{"compound": "monoclinic Mg6Al5Cr6Ag12Mo", "space_group": "#5", "method": "ML-r2SCAN", "θ_CW [K]": -478}
{"compound": "monoclinic Na2URh2S6", "space_group": "#12", "method": "ML-r2SCAN", "magnetization [T]": 0.05}
{"compound": "La3Cu2Zn", "space_group": "P4/mmm", "method": "ML-r2SCAN", "average interband contribution to Im(ε) in the 800–2500 nm range": 29}
{"compound": "Sr5Nd4Mg2MnSe14", "space_group": "C2/m", "method": "ML-r2SCAN+rVV10", "DOS-weighted average phonon frequency ω_av [cm^-1]": 126}